According to ML-HSE06, BrCl4Rb (I4/mcm, no. 140) has a predicted direct band gap of 3.72 eV.